Machine-learning estimates, not calculations

- tetragonal Ca$_4$As$_2$O(001)/cubic MnS(100): ML-estimated r²SCAN+rVV10 interfacial work of separation 0.73 J/m^2
- trigonal SiTe$_2$(0001)/rhombohedral InF$_3$(0001): ML-estimated r²SCAN+rVV10 (remark: this method failed a lab check: work of separation) interfacial work of separation 0.11 J/m^2
- tetragonal PtS(101)/SnSe(010) [Cmcm]: ML-estimated r²SCAN+rVV10 interfacial work of separation 0.7 J/m^2
- Pm-3m ScPt3(110) on Fm-3m YP(100): ML-estimated r²SCAN+rVV10 interfacial work of separation 2.75 J/m^2
- tetragonal HgI$_2$(001)/rhombohedral CaGa$_2$As$_2$(11$\bar{2}$0): ML-estimated r²SCAN+rVV10 interfacial work of separation 0.31 J/m^2
- rhombohedral Sb$_2$Te$_2$Se(0001)/hexagonal CaAgP(10$\bar{1}$0): ML-estimated r²SCAN+rVV10 interfacial work of separation 0.78 J/m^2
- P6/mmm YB2(10-11) on I4/mmm K2UO4(001): ML-estimated r²SCAN+rVV10 (remark: this method failed a lab check: work of separation) interfacial work of separation 0.73 J/m^2
- tetragonal CoGa$_3$(100)/tetragonal TiAl(110): ML-estimated r²SCAN+rVV10 interfacial work of separation 3.18 J/m^2